Machine-learning estimates, not calculations

At the ML-estimated r2SCAN+rVV10 level, MoB2(01-12) deposited on YSi(010) shows a separation work of 2.51 J m-2. At the ML-estimated r2SCAN+rVV10 level, TmAu(110) deposited on Sr2ZnN2(110) (remark: this method failed a lab check: work of separation) shows a separation work of 1.75 J m-2. At the ML-estimated r2SCAN+rVV10 level, RbDyS2(10-11) deposited on Ar(111) shows a separation work of 0.09 J m-2. At the ML-estimated r2SCAN+rVV10 level, Gd2BiO2(101) deposited on MgBe2N2(10-11) (remark: this method failed a lab check: work of separation) shows a separation work of 0.62 J m-2. At the ML-estimated r2SCAN+rVV10 level, P21/m ZrSe3(001) on Fdd2 Au2O3(100) shows a separation work of 0.44 J m-2. According to ML-estimated r2SCAN+rVV10, Ge(100) deposited on LaNbO4(22-1) has a separation work of 0.86 J m-2. According to ML-estimated r2SCAN+rVV10, Hf5Te4(110) deposited on TaNi2(001) has a separation work of 2.34 J m-2. According to ML-estimated r2SCAN+rVV10, Nb3Au(100) deposited on TaN(10-11) (P-62m) has a separation work of 3.95 J m-2. According to ML-estimated r2SCAN+rVV10, PtGe2(010) deposited on Ti2N(111) has a separation work of 3.32 J m-2. At the ML-estimated r2SCAN+rVV10 level, ThN(100) deposited on Co2B(211) shows a separation work of 3.34 J m-2. At the ML-estimated r2SCAN+rVV10 level, HoTe(100) deposited on Rb2PtCl6(100) (remark: this method failed a lab check: work of separation) shows a separation work of 0.46 J m-2. At the ML-estimated r2SCAN+rVV10 level, ThP(100) deposited on SrH2(011) (remark: this method failed a lab check: work of separation) shows a separation work of 1.01 J m-2. At the ML-estimated r2SCAN+rVV10 level, CoSi(110) deposited on Mo3B2(100) shows a separation work of 4.89 J m-2. According to ML-estimated r2SCAN+rVV10, In(110) deposited on GeS(100) (remark: this method failed a lab check: work of separation) has a separation work of 0.46 J m-2. At the ML-estimated r2SCAN+rVV10 level, Pt2Si3(0001) deposited on MgSiAs2(110) (remark: this method failed a lab check: work of separation) shows a separation work of 1.58 J m-2. According to ML-estimated r2SCAN+rVV10, B13C2(0001) deposited on CaPtF6(01-12) (remark: this method failed a lab check: work of separation) has a separation work of 1.48 J m-2.